Surrogate-model predictions for materials that may not exist (not calculations)

| Formula | Functional | Remark | Ec − EF at the interface [eV] |
|---|---|---|---|
| Ti2CCl2/ZrSe2 monolayer contact | ML-r2SCAN+rVV10 with HSE06 band edges | this method failed a lab check | 0.2 |
| Sc(0001)/MoSSe monolayer (Se side down) contact | ML-r2SCAN+rVV10 with HSE06 band edges | this method failed a lab check | 0.7 |
| ZrSiTe/WS2 monolayer contact | ML-r2SCAN+rVV10 with HSE06 band edges | this method failed a lab check | 1.1 |
| monolayer MoSe2 on IrTe2 | ML-r2SCAN+rVV10 with HSE06 band edges | this method failed a lab check | 1.0 |
| monolayer antimonene on NiSi2(111) | ML-r2SCAN+rVV10 with HSE06 band edges | this method failed a lab check | 0.9 |
| Rh(100)/WSSe monolayer (Se side down) contact | ML-r2SCAN+rVV10 with HSE06 band edges | this method failed a lab check | 1.1 |
| Pb(100)/antimonene monolayer contact | ML-r2SCAN+rVV10 with HSE06 band edges | this method failed a lab check | 0.7 |
| Cu(100)/SnO monolayer contact | ML-r2SCAN+rVV10 with HSE06 band edges | this method failed a lab check | 1.6 |
| Pt(111)/MoTe2 monolayer contact | ML-r2SCAN+rVV10 with HSE06 band edges | this method failed a lab check | 0.9 |
| Zn(0001)/WSSe monolayer (S side down) contact | ML-r2SCAN+rVV10 with HSE06 band edges | this method failed a lab check | 0.4 |
| ZrSiSe/WS2 monolayer contact | ML-r2SCAN+rVV10 with HSE06 band edges | this method failed a lab check | 1.2 |
| Td-WTe2/SnS2 monolayer contact | ML-r2SCAN+rVV10 with HSE06 band edges | this method failed a lab check | 0.3 |
| ZrSiSe/MoSSe monolayer (S side down) contact | ML-r2SCAN+rVV10 with HSE06 band edges | this method failed a lab check | 0.6 |
| Zr(10-10)/InSe monolayer contact | ML-r2SCAN+rVV10 with HSE06 band edges | this method failed a lab check | 1.0 |
| monolayer MoS2 on ZrSiTe | ML-r2SCAN+rVV10 with HSE06 band edges | this method failed a lab check | 0.8 |
| VTe2/MoSe2 monolayer contact | ML-r2SCAN+rVV10 with HSE06 band edges | this method failed a lab check | 1.0 |
| monolayer ZrS2 on PtTe | ML-r2SCAN+rVV10 with HSE06 band edges | this method failed a lab check | 0.3 |
| VN(100)/SnS monolayer contact | ML-r2SCAN+rVV10 with HSE06 band edges | this method failed a lab check | 0.6 |
| monolayer BiOBr on Cd(10-10) | ML-r2SCAN+rVV10 with HSE06 band edges | this method failed a lab check | -0.4 |
| Bi(01-12)/HfSe2 monolayer contact | ML-r2SCAN+rVV10 with HSE06 band edges | this method failed a lab check | 0.2 |
| Y(10-10)/WS2 monolayer contact | ML-r2SCAN+rVV10 with HSE06 band edges | this method failed a lab check | 0.6 |
| Ag(100)/SnSe2 monolayer contact | ML-r2SCAN+rVV10 with HSE06 band edges | this method failed a lab check | 0.0 |
| TiN(110)/BiOCl monolayer contact | ML-r2SCAN+rVV10 with HSE06 band edges | this method failed a lab check | -0.4 |
| NiAl(110)/HfS2 monolayer contact | ML-r2SCAN+rVV10 with HSE06 band edges | this method failed a lab check | 0.3 |
| Au(111)/WSSe monolayer (S side down) contact | ML-r2SCAN+rVV10 with HSE06 band edges | this method failed a lab check | 0.6 |
| Ag(111)/MoSe2 monolayer contact | ML-r2SCAN+rVV10 with HSE06 band edges | this method failed a lab check | 0.5 |
| ZrSiS/ZrNCl monolayer contact | ML-r2SCAN+rVV10 with HSE06 band edges | this method failed a lab check | 0.3 |
| monolayer PdSe2 on TiC(100) | ML-r2SCAN+rVV10 with HSE06 band edges | this method failed a lab check | 0.9 |
| Tl(10-10)/MoSe2 monolayer contact | ML-r2SCAN+rVV10 with HSE06 band edges | this method failed a lab check | 0.4 |
| monolayer WS2 on Ni(110) | ML-r2SCAN+rVV10 with HSE06 band edges | this method failed a lab check | 0.8 |
| NbN(100)/SnS2 monolayer contact | ML-r2SCAN+rVV10 with HSE06 band edges | this method failed a lab check | 0.2 |
| Ta2Se/GeSe monolayer contact | ML-r2SCAN+rVV10 with HSE06 band edges | this method failed a lab check | 0.7 |